Values estimated by a neural network for materials that may not exist.

| Formula | Symmetry | Method | K0 [GPa] |
|---|---|---|---|
| PdPt6Cu5 | P2/m | ML-r2SCAN | 218 |
| Na2CuGaO4 | P2/m | ML-r2SCAN+U | 122 |
| C9H14Br2O2 | P-1 | ML-r2SCAN+rVV10 | 11.4 |
| In10Al4Se21 | P31c | ML-r2SCAN+rVV10 | 35.7 |
| MnAu6Zn | Cmce | ML-r2SCAN | 139 |
| GeS2 | P1 | ML-r2SCAN+rVV10 | 20.6 |
| Li5TlZnIn4Pd | R3m | ML-r2SCAN | 47.5 |
| NdZnSbO | P4/nmm | ML-r2SCAN | 69 |
| Y2Sn3 | P-1 | ML-r2SCAN | 63 |
| Y3Zn2Ag9 | Immm | ML-r2SCAN | 85 |
| Sc7Mo14As15Pd4O2 | C2/m | ML-r2SCAN | 156 |
| Sr3Ca6Ag2Au3 | P3m1 | ML-r2SCAN+rVV10 | 27.8 |
| Nb4CP3 | P63/mmc | ML-r2SCAN | 216 |
| La10In16PPd2Rh3 | R3 | ML-r2SCAN | 67 |
| Na5PaS5 | P63/m | ML-r2SCAN+rVV10 | 32.0 |
| HfTa15Nb2B12 | Immm | ML-r2SCAN | 264 |